Q: What does ML-hybrid DFT (HSE06) give for amorphous Si55Al30La15 oxide (remark: a learned potential made the glass)?
A: The estimated gap with tail states is 5.66 eV.

Q: What does ML-DFT (r2SCAN) give for amorphous SiO2-Al2O3-SrO (27.4 mol% Al2O3 and 10.2 mol% SrO, balance SiO2) (remark: a learned potential made the glass)?
A: The estimated gap with tail states is 4.47 eV.